Neural-network predictions for real and hypothetical materials (not calculations):

According to ML-r2SCAN+rVV10, the (11-20) surface of NaBiTeSe [R3m, rhombohedral] has a surface energy per unit area of 0.55 J m-2.

According to ML-r2SCAN+rVV10, the (10-3) surface of HfSe3 [P21/m] has a surface energy per unit area of 0.35 J m-2.